Q: What does ML-r²SCAN give for Be4Te3O in P-4m2, tetragonal?
A: The maximum longitudinal piezoelectric stress coefficient is 0.45 C/m2.